Estimates for ideal, clean interfaces

rock-salt InTe(111) covered by B2 ErMg(100) was studied in ML-predicted r2SCAN+rVV10, where its work of separation equals 2.6 J/m².